Values estimated by a neural network for real and hypothetical materials (not first-principles results).

At the ML-r2SCAN+rVV10 with HSE06 band edges level, Ba2Nb5O9(001)/NaI(110), fit 2 (remark: this method failed a lab check) shows an electron barrier of 1.8 eV.
At the ML-r2SCAN+rVV10 with HSE06 band edges level, Pt2B(0001)/MgO(100) (remark: this method failed a lab check) shows an electron barrier of 4.1 eV.
According to ML-r2SCAN+rVV10 with HSE06 band edges, Ta(110)/YPO4(110) (remark: this method failed a lab check) has an electron barrier of 2.6 eV.
According to ML-r2SCAN+rVV10 with HSE06 band edges, Bi3Se4(0001)/tetragonal GeO2(110) (remark: this method failed a lab check) has an electron barrier of 0.1 eV.